Learned estimates of DFT results for known or invented materials (not calculations):

ML-r2SCAN meta-GGA run on Fe3Ge on Si(111) finished: interfacial energy σ = 1.79 J/m2
ML-r²SCAN with HSE06 band edges run on NbPd3 on SiGe(001) (remark: this method failed a lab check) finished: ΦBn = 0.69 eV
ML-r²SCAN+rVV10 with HSE06 band edges run on La2SiO5 (100) with an Au (111) overlayer finished: ΦBn = 3.83 eV
ML-r²SCAN+U run on Ba2CuZnTi2F14 (C2/c) finished: hole effective mass mh* = 38 m₀
ML-r2SCAN meta-GGA run on orthorhombic Ga2O3 (#44), neutral point defect V_Ga, Ga-rich chemical potentials finished: defect formation enthalpy ΔHf = 9.12 eV
ML-r²SCAN+U and HSE06 run on Ca2YMoO6 (P21/c) finished: ε(0) = 30.7
ML-r2SCAN meta-GGA run on amorphous Fe73Ta15Zr6Te6 (remark: a learned potential made the glass) finished: ρ = 9.43 g/cc
ML-r2SCAN meta-GGA run on triclinic CrMoN2 (#2) finished: shear modulus G = 182 GPa